ML-r2SCAN+rVV10 gives ZnFe2Se3 (Pm) an electron band mass of 5.9 m_e.

ML-r2SCAN+rVV10 with HSE06 band edges gives fluorite CaF2(111) deposited on orthorhombic ThS2(001) a valence band offset (CaF2 relative to ThS2) of -5.10 eV.